Estimates, from a fitted model

# ML-estimated Young's modulus E [GPa]; ML-estimated thermal conductivity [W/(m K)]
H2O2Sr | 48, 8
NaSi0.04Ge0.96 | 27, 1.1
Al4Ce3Ge6 | 100, 14
Dy5Fe4Mg5Ru12Si6 | 170, 9
Er2Gd2Dy2Ge6O21 | 140, 2.6
O8Rh4Ru | 180, 9
Pd22.5Hg2.5Ge9 | 110, 21